# Surrogate-model predictions

When a (0001)-oriented surface of ZnGeO3 (zinc metagermanate) (No. 148) is calculated with ML-DFT-r2SCAN, the E_ads(N) from r2SCAN is 3.33 eV.
We ran ML-DFT-r2SCAN on V2FeB2(221) surface (No. 127) and found that its E_ads(H) from r2SCAN is -1.00 eV.
When V2Al3C4(0001) surface (No. 194) is calculated with an ML model of the study of adsorption in HSE06 (starting from r2SCAN+rVV10's structures), the E_ads of CO (HSE06) is -1.12 eV.
When Mg2FeCrO5(010) surface (No. 26) is calculated with an ML model of the study of adsorption in HSE06 (starting from r2SCAN's structures), the HSE06 adsorption energy of H is -0.82 eV.
When Ba2PtZn(0001) surface (No. 194) is calculated with ML-DFT-r2SCAN, the E_ads(H) from r2SCAN is -0.50 eV.
We ran an ML model of the study of adsorption in HSE06 (starting from r2SCAN's structures) on ordered ScAs0.5P0.5(110) surface (No. 63) and found that its HSE06 adsorption energy of O is -0.51 eV.
We ran ML-RPBE on a (10-11)-oriented surface of WO3 (tungstia) (No. 167) and found that its E_ads of H2O (RPBE) is -0.64 eV.
We ran ML-RPBE on CeMnIr4(110) surface (No. 216) and found that its RPBE ΔE_ads(*O) is -0.65 eV.